Approximate values: calculated results with some random noise added.

In approximate r2SCAN, the upper limit of the migration energy for three-dimensional diffusion associated with Al diffusing interstitially in ZrO<sub>2</sub> (P2<sub>1</sub>/c, monoclinic, +3 charge state) is about 2.9 eV.
In the case of Ge diffusing interstitially in ordered In<sub>0.5</sub>Ga<sub>0.5</sub>As (P-4m2, ordered zinc-blende, +2 charge state), the upper limit of the migration energy for three-dimensional diffusion from approximate r2SCAN is 0.9 eV.
The entry for As diffusing interstitially in HfSiO<sub>4</sub> (I4<sub>1</sub>/amd, zircon-type, -1 charge state) records the approximate r2SCAN upper limit of the migration energy for three-dimensional diffusion as about 1.16 eV.
For H migration by the interstitial mechanism in BeO (P63mc, wurtzite, charge +1), the upper limit of the migration energy for three-dimensional diffusion expected from approximate r2SCAN is 0.7 eV.
The approximate r2SCAN value of the upper limit of the migration energy for three-dimensional diffusion for migration of the C<sub>N</sub>–V<sub>N</sub> pair in Si<sub>3</sub>N<sub>4</sub> (P6<sub>3</sub>/m, β-phase, neutral) (remark: In r2SCAN a form with the empty site further from the guest, or the host further rearranged, lies up to 0.4 eV below the lowest compact form; The program warned of excitonic_instability at the lowest form or on the highest hop, so an electronic state may not be the lowest; At the highest saddle the closed shell isn't the lowest electronic state) is about 4.98 eV.
For W diffusing interstitially in InGaZnO<sub>4</sub> (P2/m, ordered crystalline, +6 charge state) (remark: In r2SCAN a form with the displaced host atom further from the guest, or the host further rearranged, lies up to 2.0 eV below the lowest compact form), the upper limit of the migration energy for three-dimensional diffusion at the approximate r2SCAN level of theory is 3.40 eV.
Entry for Zn diffusing interstitially in Ga<sub>2</sub>O<sub>3</sub> (C2/m, β-phase, +2 charge state): approximate r2SCAN upper limit of the migration energy for three-dimensional diffusion = 1.50 eV.
With the approximate r2SCAN functional, the upper limit of the migration energy for three-dimensional diffusion for W diffusing interstitially in ZrO<sub>2</sub> (P2<sub>1</sub>/c, monoclinic, +2 charge state) works out to about 2.9 eV.
The approximate r2SCAN result for the upper limit of the migration energy for three-dimensional diffusion of migration of the Ga<sub>Zr</sub>–V<sub>Zr</sub> pair in ZrO<sub>2</sub> (P2<sub>1</sub>/c, monoclinic, -5 charge state) (remark: The guest and the vacancy have formal charges of one sign, so they may repel, and be kept together only by the definition) is about 2.95 eV.
Q: What is the approximate r2SCAN upper limit of the migration energy for three-dimensional diffusion for As migration by the interstitial mechanism in HfO2 (P21/c, monoclinic, charge +3)? A: about 3.4 eV.
Our approximate r2SCAN estimate of the upper limit of the migration energy for three-dimensional diffusion for Pt diffusing interstitially in Ga<sub>2</sub>O<sub>3</sub> (C2/m, β-phase, neutral) is 3.0 eV.
Estimated upper limit of the migration energy for three-dimensional diffusion for Ta migration by the interstitial mechanism in HfO2 (P21/c, monoclinic, charge +5) (approximate r2SCAN): about 2.90 eV.
At the approximate r2SCAN level, the upper limit of the migration energy for three-dimensional diffusion for F diffusing interstitially in TiO<sub>2</sub> (P4<sub>2</sub>/mnm, rutile, -1 charge state) (remark: In r2SCAN a form with the displaced host atom further from the guest, or the host further rearranged, lies up to 0.2 eV below the lowest compact form) is 0.51 eV.
